{"compound": "P4/mmm K2PdCl4(001) on Fm-3m Tl2PtCl6(111)", "method": "ML-r2SCAN+rVV10 with HSE06 band edges", "valence-band edge of the film above that of the substrate [eV]": 1.2}
{"compound": "SnS2(0001) on GaP(110), fit 2", "method": "ML-r2SCAN+rVV10 with HSE06 band edges", "valence-band edge of the film above that of the substrate [eV]": -1.4}
{"compound": "cubic CsPbBr3(110) on BaTe2(112)", "method": "ML-r2SCAN+rVV10 with HSE06 band edges", "valence-band edge of the film above that of the substrate [eV]": -0.6}
{"compound": "Ba4Ta2O9(0001) on SiO2(110) [P4_2/mnm]", "method": "ML-r2SCAN+rVV10 with HSE06 band edges", "valence-band edge of the film above that of the substrate [eV]": 4.8}
{"compound": "Fdd2 Ba3P4(010) on Fd-3m Si(100), fit 3", "method": "ML-r2SCAN+rVV10 with HSE06 band edges", "valence-band edge of the film above that of the substrate [eV]": 0.0}
{"compound": "AgAlSe2(110) on InSb(110)", "method": "ML-r2SCAN+rVV10 with HSE06 band edges", "valence-band edge of the film above that of the substrate [eV]": -1.2}
{"compound": "R-3m RbDyO2(10-14) on F-43m InP(110)", "method": "ML-r2SCAN+rVV10 with HSE06 band edges", "remark": "4f levels left out", "valence-band edge of the film above that of the substrate [eV]": -1.2}
{"compound": "ilmenite-type CaSnO3(10-14) on AgLaOS(102)", "method": "ML-r2SCAN+rVV10 with HSE06 band edges", "valence-band edge of the film above that of the substrate [eV]": -2.3}
{"compound": "Sr2NI(0001) on rhombohedral GeTe(11-20), fit 2", "method": "ML-r2SCAN+rVV10 with HSE06 band edges", "valence-band edge of the film above that of the substrate [eV]": -1.4}
{"compound": "BaF2(110) on K3As(0001)", "method": "ML-r2SCAN+rVV10 with HSE06 band edges", "valence-band edge of the film above that of the substrate [eV]": -6.2}
{"compound": "tetragonal BaTiO3(100) on BaNiF6(11-20)", "method": "ML-r2SCAN+rVV10 with HSE06 band edges", "valence-band edge of the film above that of the substrate [eV]": 2.6}
{"compound": "MgS(100) on As2Te3(001)", "method": "ML-r2SCAN+rVV10 with HSE06 band edges", "valence-band edge of the film above that of the substrate [eV]": -1.1}
{"compound": "AlInP2(001) [zincblende (100)] on Sr2TiO4(001)", "method": "ML-r2SCAN+rVV10 with HSE06 band edges", "valence-band edge of the film above that of the substrate [eV]": 2.1}
{"compound": "Tm2O2S(0001) on Ba3GeO(010), fit 2", "method": "ML-r2SCAN+rVV10 with HSE06 band edges", "remark": "4f levels left out", "valence-band edge of the film above that of the substrate [eV]": -3.4}
{"compound": "InSb(110) on TaRuSb(110)", "method": "ML-r2SCAN+rVV10 with HSE06 band edges", "valence-band edge of the film above that of the substrate [eV]": -0.1}
{"compound": "MgO(100) on LaCuOS(102)", "method": "ML-r2SCAN+rVV10 with HSE06 band edges", "valence-band edge of the film above that of the substrate [eV]": -2.1}
{"compound": "BP(110) on SiGe(110)", "method": "ML-r2SCAN+rVV10 with HSE06 band edges", "valence-band edge of the film above that of the substrate [eV]": -0.4}
{"compound": "P-421m BaTe3(001) on Pm-3m KZnF3(110)", "method": "ML-r2SCAN+rVV10 with HSE06 band edges", "valence-band edge of the film above that of the substrate [eV]": 3.2}
{"compound": "SnNb2O6(100) on hexagonal ZnS(10-10) [4H polytype], fit 3", "method": "ML-r2SCAN+rVV10 with HSE06 band edges", "valence-band edge of the film above that of the substrate [eV]": 0.4}
{"compound": "BiOCl(001) on InP(111)B", "method": "ML-r2SCAN+rVV10 with HSE06 band edges", "valence-band edge of the film above that of the substrate [eV]": -3.2}
{"compound": "TiO2(110) [P4_2/mnm] on Gd3Ga5O12(110)", "method": "ML-r2SCAN+rVV10 with HSE06 band edges", "remark": "4f levels left out", "valence-band edge of the film above that of the substrate [eV]": 0.3}
{"compound": "ZnGa2O4(110) on TaON(11-1)", "method": "ML-r2SCAN+rVV10 with HSE06 band edges", "valence-band edge of the film above that of the substrate [eV]": -1.2}
{"compound": "CdCl2(0001) on YPtSb(100)", "method": "ML-r2SCAN+rVV10 with HSE06 band edges", "valence-band edge of the film above that of the substrate [eV]": -4.8}
{"compound": "ZnIn2Te4(100) on tetragonal GeO2(110)", "method": "ML-r2SCAN+rVV10 with HSE06 band edges", "valence-band edge of the film above that of the substrate [eV]": 3.0}